Estimated by a model fitted to DFT

We ran estimated hybrid DFT (HSE06) on a pair made of the oxygen interstitial and a substitutional gallium impurity (O_i–Ga_Ge) in Ge and found that its binding energy (positive if they attract) (Ga_Ge(-1) + O_i(0) → Ga_Ge–O_i(-1)) is 0.12 eV.

We ran ML-predicted hybrid DFT (HSE06) on a pair made of the lithium interstitial and silver on the indium site (Li_i–Ag_In) in CuAu-I ordered InGaAs2 (ordered arrangement of the alloy atoms) and found that its binding energy (positive if they attract) (Fermi level at the valence band's top) is 0.36 eV.

When a pair made of selenium on the oxygen site and aluminum on the zirconium site (Se_O–Al_Zr) in HfZrO4 [Pc] (ordered arrangement of the alloy atoms) is calculated with surrogate hybrid DFT (HSE06), the binding energy (positive if they attract) (Al_Zr(-1) + Se_O(+4) → Al_Zr–Se_O(+3)) is 2.87 eV.

When a pair made of selenium on the oxygen site and fluorine on the oxygen site (Se_O–F_O) in bixbyite In2O3 [Ia-3] is calculated with ML-hybrid DFT (HSE06), the binding energy (positive if they attract) (Fermi level at the host's own trapped hole's level) is -1.49 eV.

When a pair made of the sodium interstitial and the cobalt interstitial (Na_i–Co_i) in Si is calculated with estimated hybrid DFT (HSE06), the binding energy (positive if they attract) (Co_i(0) + Na_i(+1) → Co_i–Na_i(+1)) is 0.11 eV.

When Ba on Si's site next to interstitial Li in β-Si3N4 [P63/m] is calculated with estimated hybrid DFT (HSE06), the binding energy (positive if they attract) (Ba_Si(-2) + Li_i(+1) → Ba_Si–Li_i(-1)) is 1.99 eV.

When a pair made of the hydrogen interstitial and lithium on the gallium site (H_i–Li_Ga) in GaAs is calculated with ML-estimated hybrid DFT (HSE06), the binding energy (positive if they attract) (Fermi level at mid-gap) is 1.35 eV.

We ran estimated hybrid DFT (HSE06) on a pair made of tungsten on the aluminum site and beryllium on the aluminum site (W_Al–Be_Al) in sapphire (Al2O3) and found that its binding energy (positive if they attract) (Be_Al(-1) + W_Al(+3) → Be_Al–W_Al(+2)) is 1.71 eV.

We ran surrogate hybrid DFT (HSE06) on a pair made of lutetium on the silicon site and hafnium on the silicon site (Lu_Si–Hf_Si) in α-quartz SiO2 and found that its binding energy (positive if they attract) (Hf_Si(0) + Lu_Si(0) → Hf_Si–Lu_Si(0)) is 0.38 eV.

We ran ML-estimated hybrid DFT (HSE06) on a pair made of tellurium on the oxygen site and tin on the zinc site (Te_O–Sn_Zn) in ZnO and found that its binding energy (positive if they attract) (between neutral defects) is 0.1 eV.

We ran ML-estimated hybrid DFT (HSE06) on Be on Hf's site next to In on Hf's site in HfO2 [Pca21] and found that its binding energy (positive if they attract) (Be_Hf(-2) + In_Hf(-1) → Be_Hf–In_Hf(-3)) is -0.07 eV.

We ran ML-hybrid DFT (HSE06) on a pair made of the copper interstitial and bismuth on the germanium site (Cu_i–Bi_Ge) in zinc-blende SiGe (ordered arrangement of the alloy atoms) and found that its binding energy (positive if they attract) (between neutral defects) is 0.72 eV.

When a pair made of tungsten on the gallium site and iron on the gallium site (W_Ga–Fe_Ga) in InGaZnO4 [P2/m] (ordered arrangement of the alloy atoms) is calculated with surrogate hybrid DFT (HSE06), the binding energy (positive if they attract) (Fermi level at the valence band's top) is -0.26 eV.

When a pair made of the beryllium interstitial and yttrium on the gallium site (Be_i–Y_Ga) in GaN is calculated with surrogate hybrid DFT (HSE06), the binding energy (positive if they attract) (Fermi level at the conduction band's bottom) is 0.37 eV.

We ran ML-hybrid DFT (HSE06) on a pair made of sodium on the silicon site and gallium on the silicon site (Na_Si–Ga_Si) in 4H-SiC and found that its binding energy (positive if they attract) (Ga_Si(-1) + Na_Si(0) → Ga_Si–Na_Si(-1)) is 0.13 eV.

We ran ML-predicted hybrid DFT (HSE06) on a pair made of the sodium interstitial and the chlorine interstitial (Na_i–Cl_i) in InP and found that its binding energy (positive if they attract) (Cl_i(+1) + Na_i(+1) → Cl_i–Na_i(+2)) is -0.06 eV.

We ran estimated hybrid DFT (HSE06) on a pair made of iodine on the sulfur site and carbon on the molybdenum site (I_S–C_Mo) in 2H-MoS2 and found that its binding energy (positive if they attract) (C_Mo(0) + I_S(+1) → C_Mo–I_S(+1)) is 0.6 eV.

When a pair made of the cobalt interstitial and titanium on the gallium site (Co_i–Ti_Ga) in β-Ga2O3 [C2/m] is calculated with ML-predicted hybrid DFT (HSE06), the binding energy (positive if they attract) (Ti_Ga(+1) + Co_i(+2) → Ti_Ga–Co_i(+3)) is -0.93 eV.

When a pair made of fluorine on the oxygen site and carbon on the oxygen site (F_O–C_O) in α-quartz GeO2 [P3_121] is calculated with ML-predicted hybrid DFT (HSE06), the binding energy (positive if they attract) (C_O(+2) + F_O(+1) → C_O–F_O(+3)) is -0.7 eV.

We ran ML-hybrid DFT (HSE06) on a pair made of yttrium on the tin site and sulfur on the oxygen site (Y_Sn–S_O) in rutile SnO2 and found that its binding energy (positive if they attract) (S_O(+6) + Y_Sn(-1) → S_O–Y_Sn(+5)) is 3.32 eV.

When a pair made of germanium on the zirconium site and barium on the zirconium site (Ge_Zr–Ba_Zr) in monoclinic ZrO2 [P2_1/c] is calculated with estimated hybrid DFT (HSE06), the binding energy (positive if they attract) (Fermi level at mid-gap) is 0.92 eV.

When a pair made of rhenium on the hafnium site and lanthanum on the silicon site (Re_Hf–La_Si) in HfSiO4 [I4_1/amd] is calculated with ML-predicted hybrid DFT (HSE06), the binding energy (positive if they attract) (between neutral defects) is 3.51 eV.

When Sn on Ti's site next to interstitial Ti in rutile TiO2 [P42/mnm] is calculated with surrogate hybrid DFT (HSE06), the binding energy (positive if they attract) (Sn_Ti(0) + Ti_i(+3) → Sn_Ti–Ti_i(+3)) is 0.07 eV.

When a pair made of a vacancy on the silicon sublattice and gallium on the oxygen site (V_Si–Ga_O) in Si2N2O [Cmc2_1] is calculated with ML-hybrid DFT (HSE06), the binding energy (positive if they attract) (Ga_O(+1) + v_Si(0) → Ga_O–v_Si(+1)) is 7.7 eV.

When a pair made of a vacancy on the aluminum sublattice and phosphorus on the aluminum site (V_Al–P_Al) in AlAs is calculated with ML-predicted hybrid DFT (HSE06), the binding energy (positive if they attract) (P_Al(+1) + v_Al(-2) → P_Al–v_Al(-1)) is 1.93 eV.

When a pair made of a vacancy on the titanium sublattice and lithium on the strontium site (V_Ti–Li_Sr) in tetragonal SrTiO3 is calculated with ML-predicted hybrid DFT (HSE06), the binding energy (positive if they attract) (between neutral defects) is 0.5 eV.

We ran surrogate hybrid DFT (HSE06) on a pair made of the oxygen interstitial and a vacancy on the gallium sublattice (O_i–V_Ga) in GaSb and found that its binding energy (positive if they attract) (between neutral defects) is 0.63 eV.

When a pair made of the cobalt interstitial and nickel on the calcium site (Co_i–Ni_Ca) in fluorite CaF2 is calculated with estimated hybrid DFT (HSE06), the binding energy (positive if they attract) (Ni_Ca(+1) + Co_i(+2) → Ni_Ca–Co_i(+3)) is 0.33 eV.

When a pair made of tellurium on the oxygen site and fluorine on the oxygen site (Te_O–F_O) in alpha-SnO is calculated with surrogate hybrid DFT (HSE06), the binding energy (positive if they attract) (F_O(+1) + Te_O(0) → F_O–Te_O(+1)) is 0.2 eV.

We ran ML-estimated hybrid DFT (HSE06) on a pair made of the copper interstitial and magnesium on the boron site (Cu_i–Mg_B) in cubic BN and found that its binding energy (positive if they attract) (between neutral defects) is 5.73 eV.

We ran ML-hybrid DFT (HSE06) on a pair made of the fluorine interstitial and fluorine on the selenium site (F_i–F_Se) in ZnSe and found that its binding energy (positive if they attract) (F_Se(+1) + F_i(-1) → F_Se–F_i(0)) is 1.26 eV.

When Ge on La's site next to Li on La's site in hexagonal La2O3 [P-3m1] is calculated with ML-predicted hybrid DFT (HSE06), the binding energy (positive if they attract) (between neutral defects) is 3.18 eV.